Surrogate-model predictions

Task: estimate the estimated r2SCAN+rVV10 result for Fm-3m Pd(100) on I4/mmm Sr2TiO4(001) (remark: this method failed a lab check: work of separation).
Answer: interfacial work of separation 1.3 J/m^2

Task: estimate the estimated r2SCAN+rVV10 result for LaPt2(110) covered by ScAl3(110).
Answer: interfacial work of separation 3.7 J/m^2

Q: What does estimated r2SCAN+rVV10 give for TiO2(101) (I41/amd) covered by Ir3Si(110) (remark: this method failed a lab check: work of separation)?
A: The interfacial work of separation is 1.6 J/m^2.

Task: estimate the estimated r2SCAN+rVV10 result for Fm-3m Tl2PtCl6(110) on F-43m AlAs(110).
Answer: interfacial work of separation 0.4 J/m^2

Q: What does estimated r2SCAN+rVV10 give for SrGeTeO6(0001) covered by tetragonal GeO2(110)?
A: The interfacial work of separation is 0.6 J/m^2.

Task: estimate the estimated r2SCAN+rVV10 result for TaS3(10-1) covered by NiSi2(111).
Answer: interfacial work of separation 0.4 J/m^2

Q: What does estimated r2SCAN+rVV10 give for TbHg(110) covered by LaMg3(110)?
A: The interfacial work of separation is 2 J/m^2.

Task: estimate the estimated r2SCAN+rVV10 result for P63/mmc Zr(10-10) on P63mc CdS(10-10) (remark: this method failed a lab check: work of separation).
Answer: interfacial work of separation 2.5 J/m^2

Task: estimate the estimated r2SCAN+rVV10 result for Li(110) covered by Ba3SnO(110).
Answer: interfacial work of separation 0.6 J/m^2

Task: estimate the estimated r2SCAN+rVV10 result for Sc(0001) on LaAlO3(10−14) (rhombohedral perovskite structure) (remark: this method failed a lab check: a work of adhesion's change between two substrates).
Answer: interfacial work of separation 2.6 J/m^2

Q: What does estimated r2SCAN+rVV10 give for GaGeTe(0001) covered by SrSb2O6(11-20)?
A: The interfacial work of separation is 0.3 J/m^2.

Q: What does estimated r2SCAN+rVV10 give for SrTe(100) covered by ScNi2(100) (remark: this method failed a lab check: work of separation)?
A: The interfacial work of separation is 1.4 J/m^2.

Task: estimate the estimated r2SCAN+rVV10 result for MgGeAs2(110) covered by CoAl(111) (remark: this method failed a lab check: work of separation).
Answer: interfacial work of separation 2.8 J/m^2

Q: What does estimated r2SCAN+rVV10 give for Fm-3m Co(111) on I213 Hg3S2Cl2(100) (remark: this method failed a lab check: work of separation)?
A: The interfacial work of separation is 2.2 J/m^2.

Task: estimate the estimated r2SCAN+rVV10 result for SiC(110) (F-43m) covered by Lu2Sn2O7(110).
Answer: interfacial work of separation 1.7 J/m^2

Q: What does estimated r2SCAN+rVV10 give for tetragonal GeO2(110) covered by ZrPtGe(001) (remark: this method failed a lab check: work of separation)?
A: The interfacial work of separation is 1.3 J/m^2.

Task: estimate the estimated r2SCAN+rVV10 result for MgAl2Se4(0001) covered by WC(10-10) (remark: this method failed a lab check: work of separation).
Answer: interfacial work of separation 0.5 J/m^2

Q: What does estimated r2SCAN+rVV10 give for Zr3Te(101) covered by Zr(0001)?
A: The interfacial work of separation is 2.9 J/m^2.

Task: estimate the estimated r2SCAN+rVV10 result for Al(111) on Li2SiO3(100) (lithium metasilicate type) (remark: this method failed a lab check: a work of adhesion's change between two substrates).
Answer: interfacial work of separation 0.5 J/m^2

Task: estimate the estimated r2SCAN+rVV10 result for Cmcm BaPd(010) on P63/mmc Mo2GaC(10-10).
Answer: interfacial work of separation 1.2 J/m^2

Q: What does estimated r2SCAN+rVV10 give for Ar(111) covered by tetragonal MoO2(100) (remark: this method failed a lab check: work of separation)?
A: The interfacial work of separation is 0.2 J/m^2.

Q: What does estimated r2SCAN+rVV10 give for Th(110) covered by Y2BiO2(001)?
A: The interfacial work of separation is 2.3 J/m^2.

Q: What does estimated r2SCAN+rVV10 give for Pb2ZrTiO6(110) [perovskite (100)] covered by PdCu3(100) (remark: this method failed a lab check: work of separation)?
A: The interfacial work of separation is 1.5 J/m^2.

Task: estimate the estimated r2SCAN+rVV10 result for Co2MnSi(110) covered by Na(110).
Answer: interfacial work of separation 1.4 J/m^2

Q: What does estimated r2SCAN+rVV10 give for CuAu(101) on PtCoO2(01−12) (delafossite type) (remark: this method has passed no lab check, and failed one on pairs that react)?
A: The interfacial work of separation is 1.9 J/m^2.

Q: What does estimated r2SCAN+rVV10 give for YInO3(10-10) covered by GaSb(100)?
A: The interfacial work of separation is 1.3 J/m^2.

Q: What does estimated r2SCAN+rVV10 give for AgAlS2(101) covered by Zr3AlN(001) (remark: this method failed a lab check: work of separation)?
A: The interfacial work of separation is 2.2 J/m^2.

Q: What does estimated r2SCAN+rVV10 give for Nb3B2(100) covered by FePt(100)?
A: The interfacial work of separation is 4.6 J/m^2.

Task: estimate the estimated r2SCAN+rVV10 result for SrS(100) covered by Na3As(0001).
Answer: interfacial work of separation 0.5 J/m^2

Q: What does estimated r2SCAN+rVV10 give for MgB2(10-11) covered by Al(100)?
A: The interfacial work of separation is 2.2 J/m^2.

Task: estimate the estimated r2SCAN+rVV10 result for Zr3Te(101) covered by Hf(0001).
Answer: interfacial work of separation 3 J/m^2

Task: estimate the estimated r2SCAN+rVV10 result for Li2Te(111) covered by MoO3(100).
Answer: interfacial work of separation 0.6 J/m^2